Approximate values: calculated results with some random noise added.

As for the crystalline Pt₃Nb/Al₂O₃ interface, interfacial oxygen 2 nm⁻² (remark: a learned potential made the glass; doubtful), the hole barrier with approximate r²SCAN with HSE06 band edges comes out at 3.0 eV.
Entry for the Pd–vacancy pair moving on the Ti sublattice in Ti (P6₃/mmc, hcp): approximate r²SCAN vacancy formation energy = 2.71 eV.
Using approximate r²SCAN, we find that the migration barrier (in all three dimensions) for migration of the vanadium interstitial in CaF₂ (Fm3̄m, fluorite-type, charge state +2, unpaired electrons: 3) (remark: r2SCAN's barrier changed by -0.35 eV from the smaller supercell to the larger, so it may not be converged in the cell's size) is about 2.7 eV.
The approximate HSE prediction for the binding energy (positive if they attract) (between neutral defects) of a S(C)-Si(C) pair in C (Fd3̄m) is about -0.16 eV.
The migration barrier (along [0 0 1]) obtained with approximate HSE for migration of the Sn interstitial in Si₂N₂O (Cmc2₁, orthorhombic, charge state +2) is 1.24 eV.
Using approximate HSE, we find that the transition level above valence band (-1/-3) for a Si(Hf)-Y(Hf) pair in ferroelectric orthorhombic HfO₂ is 5.45 eV.
Method: approximate r²SCAN (VASP, relaxed); property: segregation energy from the bulk; structure: In for Ge in plane 3 (site 4, with 2 Ge and 2 Si as neighbours) at a contact of amorphous Ti0.50(Si,Ge)0.50 on Si0.5Ge0.5, sample 1; value: -0.51 eV.
For the ZrO₂ (001) (tetragonal zirconia structure)/Sn (100) interface (remark: this method failed a lab check: a work of adhesion's change between two substrates), the work of separation at the approximate r²SCAN+rVV10 level of theory is about 0.6 J/m².
The approximate r²SCAN+rVV10 with HSE06 band edges value of the valence offset (film less substrate) for a cubic AlAs (100)/defect chalcopyrite ZnAl₂Se₄ (100) stack is about 0.97 eV.
The predicted migration barrier (in all three dimensions) for migration of the Na interstitial in CdTe (F4̄3m, zinc-blende, charge state +1), using approximate HSE, is 0.15 eV.
For a system consisting of migration of the Br interstitial in SnO (P4/nmm, tetragonal, charge state -1) (remark: The lowest form's or the saddle's largest moves, in the smaller cell and then in HSE06, add up to over 0.8 Å, so HSE06's value is less sure), the approximate HSE migration barrier (within the (0 0 1) plane) is 0.1 eV.
At the approximate PBE0 level, the transition level above valence band (-1/-2) for a Hf(La)-N(O) pair in hexagonal La₂O₃ (remark: a level of Hf_La–N_O(-1) may be missing) is about 5.4 eV.
For a bilayer with ZrS₃ on top of Cu₂WS₄ (remark: this method failed a lab check: barrier for holes), the hole barrier from the lower sheet into the upper expected from approximate r²SCAN+rVV10 with HSE06 band edges is about 0.06 eV.
Property: transition level above valence band (-2/-3); system: a Si(La)-Va(O) pair in hexagonal La₂O₃ (P3̄m1) (remark: the host may rearrange around Si_La–v_O(-3)); approximate PBE0 value: 5.12 eV.
For an As(N)-Va(Ga) pair in hexagonal GaN (remark: As_N–v_Ga can rearrange into a lower defect), the binding energy (positive if they attract) (Fermi level at the conduction band's bottom) at the approximate HSE level of theory is 1.8 eV.
The approximate r²SCAN (VASP, relaxed, k points: 4) value of the segregation energy from the bulk for As_Si at the a-Ti₀.₅₀Si₀.₅₀/Si contact (plane 5, site 1, 4 Si neighbours, sample 3) is about 0.0 eV.
For migration of the In interstitial in GeO₂ (P3₁21, α-quartz, charge state +1) (remark: The lowest form's or the saddle's largest moves, in the smaller cell and then in HSE06, add up to over 0.8 Å, so HSE06's value is less sure), the approximate r²SCAN upper bound on the migration barrier (in all three dimensions) is 1.9 eV.
Note that the approximate HSE transition level below conduction band (+6/+4) for N on O's site next to interstitial H in HfO2 (Pca21) (remark: the host may rearrange around N_O–H_i(+6); N_O–H_i(+6) may not be converged) is 4.86 eV.
